Estimates, from a fitted model

Each compound, then its ML-estimated elastic constant C11 [GPa]
Pb0.75Sr0.25F2: 100
RbLiSeO4: 47
Dy2Ti2S7: 140
HfB0.1305C0.7395: 450
BaTbBr4Cl: 48
Nd3AlV6O21: 140
BiSb3Br12: 21
CoAu3: 190
Sc0.31Al0.69N (P63mc): 310
Pt0.54Ir0.46: 460
Ni0.05Co2.38Fe0.47Ca0.12Al1.98Si3O12: 310
VHO2: 250
TbNiAl4Si2: 180
BeZn: 210
Mg3Al2Ge3O12: 270
Ba3CdI2Br6: 43
Ta0.8Cr0.2B1.92: 612
Cu0.99Au0.01 (Fm-3m, no. 225): 170
Pb3CoAs2O9: 110
Ti0.7V0.3: 140
La3VNi3: 72
CaB: 100
S2Te: 23
CsRb2BaSm6F23: 100